| compound | space group | case | functional | result |
|---|---|---|---|---|
| Na3Cd2NpO6 | C2/m | - | ML-DFT (r2SCAN) | formation energy with spin-orbit coupling -2.09 eV/atom |
| BaMgO2 | R-3m | - | ML-r2SCAN shifted to the HSE06 gap | refractive index at long wavelengths 1.86 |
| Ca8MgZn2 | C2/m | - | ML-DFT (r2SCAN) | lowest plasma frequency 2.32 eV |
| Cd2GeO4 | Pnma | - | ML-DFT (r2SCAN) | vibrational free energy (1000 K) -266 meV/atom |
| VZn2Rh | P4/mmm | - | ML-DFT (r2SCAN) | cohesive energy 3.56 eV/atom |
| Sr3MnGe6Pt3Rh3 | P-31m | - | ML-DFT (r2SCAN) | formation energy with spin-orbit coupling -0.72 eV/atom |
| TiNi5S | P4/mmm | - | ML-DFT (r2SCAN) | states at Fermi level 0.64 per eV per atom |
| B6AsP5 | P31m | - | ML-DD-r2SCANH with spin-orbit coupling | excess of the least direct gap over the band gap by DD-r2SCANH 1.223 eV |
| Ba9Sr2Ca | P4/mmm | - | ML-DFT (r2SCAN) | lowest plasma frequency 1.38 eV |
| CaFe(AsO4)F2 | P2_1/c | - | ML-r2SCAN+U shifted to the HSE06 gap | birefringence at 589 nm 0.093 |
| Ca3Cr2O7 | I4/mmm | - | ML-r2SCAN+U | largest spin moment within a sphere 1.65 μB |
| Ra3Fe10GeO20 | C2/m | - | ML-r2SCAN+U | lead of parallel spins over the best other order -279 meV per magnetic atom |
| CuZn10GaS12 | P3 | - | ML-DFT (r2SCAN) | volume 19.3 Å³/atom |
| BaCa6Bi6Pd5 | C2/m | - | ML-DFT (r2SCAN) | daylight through a 10 nm film 34.8 % |
| Zr2CuGa2 | P4/mbm | - | ML-DFT (r2SCAN) | largest spin moment within a sphere 0.28 μB |
| tetragonal Mo3B2 (100) with a cubic LaPb3 (111) overlayer | - | - | ML-r2SCAN+rVV10 | contact potential -0.58 eV |
| CrV(PO4)2F2 | P-1 | at 300 K | ML-r2SCAN+U | lattice thermal conductivity (c) 10.0 W/(m K) |
| TmAtCl2 | C2/m | - | ML-r2SCAN+rVV10 shifted to the HSE06 gap | birefringence at 589 nm 0.154 |
| Cs10RbTlF12 | C2/m | - | ML-r2SCAN+rVV10 shifted to the HSE06 gap | direct absorption at 589 nm 0.0 per μm |
| Au2PdGe | P4mm | - | ML-DFT (r2SCAN) | interband ε2 (1.25 eV) 30.3 |
| Ca2Pd5Zn5 | Pmmm | - | ML-DFT (r2SCAN) | universal anisotropy index 0.139 |
| cubic ZrN (100) with a cubic ScAl3 (100) overlayer | - | - | ML-r2SCAN+rVV10 | contact potential 2.13 eV |
| TbP3O9 | C222_1 | at 300 K | ML-DFT (r2SCAN) | frequency below which heat is carried (90%) 313 cm-1 |
| Nb3Au2C | P4132 | - | ML-DFT (r2SCAN) | universal anisotropy index 0.075 |
| Na8Be3BrCl13 | Pnma | - | ML-DFT (r2SCAN) | zero point energy 36.4 meV/atom |
| La3Zn4Pd4 | Immm | - | ML-DFT (r2SCAN) | width of hyperbolic range 0.000 eV |
| Cs2YSi2BiS8 | P2_1/c | - | ML-r2SCAN+SOC | conduction spin splitting 0.0 meV |
| CuSnO3 (copper stannate) | R-3c | - | ML-r2SCAN shifted to the HSE06 gap | birefringence at 589 nm 0.113 |
| cubic BaSe (100) grown on GeO2 (10-11) (P3_221), fit 2 | - | - | ML-r2SCAN+rVV10 with HSE06 band edges | conduction offset (film less substrate) -0.02 eV |
| CsK3Mg4Cl12 | C222_1 | - | ML-r2SCAN+rVV10 shifted to the HSE06 gap | refractive index at long wavelengths 1.65 |
| As2GeSe4 | R3m | - | ML-r2SCAN+rVV10 and r2SCAN | largest thickness coupling k2 8.83 % |
| AgAl3Se5 | C2/m | - | ML-DFT (r2SCAN) | highest phonon frequency 441 cm-1 |